Q: What does ML-r²SCAN with HSE06 band edges give for a native calcium interstitial (Caᵢ) in CaLa₂O₄ [No. 63] (at the defect's most favorable μ limit) (remark: further charges may be stable)?
A: The formation energy (EF = Eg/2) is -0.8 eV.

Task: estimate the ML-DFT-r2SCAN result for the (Na_Al + Al_Na) defect complex in Na₆AlAs₃ [No. 176] (charge: 0).
Answer: site-exchange energy for two neighboring atoms 1.7 eV

Task: estimate the ML-DFT-r2SCAN result for a dilute Ir solute in Sc [Fm-3m].
Answer: solution enthalpy referenced to the pure solute element -1.9 eV

Task: estimate the ML-r²SCAN+rVV10 result for tantalum trisulfide [No. 2].
Answer: isotopically pure average lattice thermal conductivity at 300 K (r2SCAN, BTE) 10 W/mK

Q: What does ML-r²SCAN with HSE06 band edges give for the HfIr₃–InAs(110) interface (remark: this method failed a lab check)?
A: The barrier height ΦBn is -0.4 eV.

Task: estimate the ML-DFT-HSE06 result for CoNi2B3Te8 [C2/c].
Answer: estimated bandgap energy 0.0 eV

Q: What does ML-r²SCAN+U give for Ca₃Cd₂Sn₃O₁₂ [No. 36] (remark: without LO-TO splitting)?
A: The highest phonon wavenumber at q = 0 (without LO–TO splitting) is 718 cm^-1.

Task: estimate the ML-HSE06 + SOC result for an InP/InₓGa₁₋ₓAs (x = 0.9375) heterostructure grown on Al₀.₈₇₅Ga₀.₁₂₅Sb(001) (remark: this method failed a lab check).
Answer: ΔEc (In₀.₉₃₇₅Ga₀.₀₆₂₅As relative to InP) -0.5 eV

Task: estimate the ML-r²SCAN+rVV10 result for a-La–Ge–As (42 at.% La, 46 at.% Ge and 12 at.% As) (remark: a learned potential made the glass).
Answer: Young's modulus 55 GPa

Task: estimate the ML-r²SCAN+rVV10 result for PaCl₄F [No. 87].
Answer: formation enthalpy -2.6 eV/atom

Task: estimate the ML-r²SCAN+rVV10 result for Cmcm YGe(010) on Fm-3m PbTe(111) (remark: this method failed a lab check).
Answer: separation work 1.2 J/m^2

Task: estimate the ML-DFT-r2SCAN result for Mg₂ZnP₂ [No. 7] (for T = 300 K).
Answer: lattice thermal conductivity κ_pure of isotopically pure material 2.0 W/mK

Task: estimate the ML-r²SCAN+rVV10 with HSE06 band edges result for La₃TaO₇(001) [Cmcm] with an YF₃(010) [Pnma] overlayer.
Answer: ΔEv (YF₃ relative to La₃TaO₇) -3.6 eV

Q: What does ML-DFT-r2SCAN give for Ca₂Pt₃O₈ [No. 12] (for T = 300 K)?
A: The lattice thermal conductivity κ_pure of isotopically pure material is 20 W/mK.

Q: What does ML-DFT-r2SCAN give for the (011̄8) Zr₂Mn₇ surface [No. 166]?
A: The specific surface energy is 1.9 J/m^2.

Q: What does ML-DFT-r2SCAN give for AuTi₅C₄ [No. 166]?
A: The bulk modulus B0 is 208 GPa.

Task: estimate the ML-r²SCAN+rVV10 with HSE06 band edges result for P63/mmc C(0001) on Pnma YF3(101) (remark: this method failed a lab check).
Answer: barrier height ΦBn 3.9 eV

Q: What does ML-r²SCAN and r²SCAN+rVV10 give for Ba₂HfSe₄ [No. 162]?
A: The static dielectric constant κ is 30.

Task: estimate the ML-r²SCAN+rVV10 result for the (112̄0) ordered ZnTe₀.₇₅S₀.₂₅ surface [No. 160].
Answer: specific surface energy 0.4 J/m^2

Task: estimate the ML-DFT-r2SCAN result for Sc₅MoN₆ [No. 12].
Answer: elastic shear modulus 175 GPa

Q: What does ML-r²SCAN+rVV10 give for amorphous Si84Mo6Zr5Co5 oxynitride with 49% N (remark: a learned potential made the glass)?
A: The Young's modulus is 152 GPa.

Task: estimate the ML-DFT-r2SCAN result for CrMnSi₄ [No. 65].
Answer: unscreened plasma frequency 2.0 eV

Q: What does ML-r²SCAN+rVV10 give for Co4Au3 [R3]?
A: The bulk modulus B0 is 177 GPa.

Q: What does ML-DFT-r2SCAN give for a neutral Ga vacancy in CaGa2(SeO3)4 [P-1] (Ga-rich)?
A: The E_form is 8.9 eV.